Rough figures, taken from calculations and perturbed at random.

We consider the Si–Te complex (SiIn–TeAs) in CuAu-I ordered In$_{0.5}$Ga$_{0.5}$As (chemically ordered alloy), for which the approximate hybrid DFT (HSE06) association energy (positive if bound) for Fermi energy at the valence band edge is about -0.59 eV.
System: Ga on Hf's site next to W on Hf's site in HfZrO4 (Pc, an ordered alloy) (remark: a level of Ga_Hf–W_Hf may be missing); functional: approximate PBE0; association energy (positive if bound) for (Ga$_{\mathrm{Hf}}$–W$_{\mathrm{Hf}}$)$^{0}$ from Ga$_{\mathrm{Hf}}^{-}$ + W$_{\mathrm{Hf}}^{+}$: 0.47 eV.
Based on approximate hybrid DFT (HSE06), the association energy (positive if bound) for (Ge$_{\mathrm{Ga}}$–In$_{\mathrm{Ga}}$)$^{+}$ from Ge$_{\mathrm{Ga}}^{+}$ + In$_{\mathrm{Ga}}^{0}$ for the Ge–In complex (GeGa–InGa) in GaN is estimated at -0.1 eV.
Next is the F–H complex (F$_{\mathrm{i}}$–H$_{\mathrm{i}}$) in InGaZnO$_{4}$ (P2/m, No. 10, chemically ordered alloy) (remark: F_i can rearrange into a lower defect), where approximate hybrid DFT (HSE06) puts the association energy (positive if bound) for Fermi energy at the conduction band edge at 0.76 eV.
In the approximate hybrid DFT (HSE06) description of the Ga–Ga complex (GaHf–GaHf) in ordered Hf$_{0.5}$Zr$_{0.5}$O$_{2}$ (Pc, No. 7, chemically ordered alloy) (remark: the host may rearrange around Ga_Hf–Ga_Hf(+1); a lower state of Ga_Hf–Ga_Hf(+1) may be missing; the host may rearrange around Ga_Hf(+1)), the association energy (positive if bound) for (Ga$_{\mathrm{Hf}}$–Ga$_{\mathrm{Hf}}$)$^{+}$ from Ga$_{\mathrm{Hf}}^{0}$ + Ga$_{\mathrm{Hf}}^{+}$ is 1.98 eV.
Based on approximate hybrid DFT (HSE06), the association energy (positive if bound) for Fermi energy at the valence band edge for the N–vacancy complex (NO–VO) in θ-Al$_{2}$O$_{3}$ (C2/m, No. 12) is estimated at about -1.6 eV.
When B on Si's site next to interstitial H in HfSiO4 (I41/amd) is treated with approximate PBE0, the association energy (positive if bound) for (B$_{\mathrm{Si}}$–H$_{\mathrm{i}}$)$^{0}$ from B$_{\mathrm{Si}}^{-}$ + H$_{\mathrm{i}}^{+}$ is about 0.96 eV.
For the F–Zn complex (FO–ZnIn) in bixbyite In$_{2}$O$_{3}$, the association energy (positive if bound) for Fermi energy at mid-gap at the approximate hybrid DFT (HSE06) level of theory is about 0.7 eV.
Question: For a vacancy of In next to a vacancy of O in bixbyite In2O3 (Ia-3) (remark: the host may rearrange around v_In–v_O(+3); the host may rearrange around v_In(+1)), what is the association energy (positive if bound) for (V$_{\mathrm{In}}$–V$_{\mathrm{O}}$)$^{3+}$ from V$_{\mathrm{In}}^{+}$ + V$_{\mathrm{O}}^{2+}$ in approximate PBE0? Answer: about 0.6 eV.
Approximate PBE0 association energy (positive if bound) for (V$_{\mathrm{Zn}}$–H$_{\mathrm{i}}$)$^{+}$ from V$_{\mathrm{Zn}}^{0}$ + H$_{\mathrm{i}}^{+}$ for the vacancy–H complex (V$_{\mathrm{Zn}}$–H$_{\mathrm{i}}$) in InGaZnO$_{4}$ (P2/m, No. 10, chemically ordered alloy) (remark: the host may rearrange around v_Zn–H_i(+1); the host may rearrange around v_Zn(0)): about 1.68 eV.
For the Si–Y complex (SiHf–YHf) in HfO$_{2}$ (Pca2$_{1}$, No. 29), the association energy (positive if bound) for (Si$_{\mathrm{Hf}}$–Y$_{\mathrm{Hf}}$)$^{0}$ from Si$_{\mathrm{Hf}}^{+}$ + Y$_{\mathrm{Hf}}^{-}$ at the approximate PBE0 level of theory is about 0.70 eV.
Approximate hybrid DFT (HSE06) predicts the association energy (positive if bound) for Fermi level at the host's own trapped hole's level for the Fe–Li complex (Fe$_{\mathrm{Ga}}$–Li$_{\mathrm{i}}$) in monoclinic Ga$_{2}$O$_{3}$ to be -0.39 eV.
With exchange and correlation described by approximate hybrid DFT (HSE06), the association energy (positive if bound) for Fermi energy at the conduction band edge for the B–O complex (BAl–ON) in AlN is 1.44 eV.
Within the approximate PBE0 approximation, the association energy (positive if bound) for (Ge$_{\mathrm{Al}}$–V$_{\mathrm{O}}$)$^{-}$ from Ge$_{\mathrm{Al}}^{-}$ + V$_{\mathrm{O}}^{0}$ for the Ge–vacancy complex (GeAl–VO) in α-Al$_{2}$O$_{3}$ (R$\bar{3}$c, No. 167) (remark: Ge_Al–v_O can rearrange into a lower defect) takes the value about 1.60 eV.
In approximate DFT (r2SCAN), the association energy (positive if bound) for (Al$_{\mathrm{Zr}}$–Sc$_{\mathrm{Hf}}$)$^{0}$ from Al$_{\mathrm{Zr}}^{0}$ + Sc$_{\mathrm{Hf}}^{0}$ associated with the Al–Sc complex (AlZr–ScHf) in ordered Hf$_{0.5}$Zr$_{0.5}$O$_{2}$ (Pc, No. 7, chemically ordered alloy) (remark: the host may rearrange around Al_Zr–Sc_Hf(0); Al_Zr–Sc_Hf can rearrange into a lower defect) is about 0.49 eV.
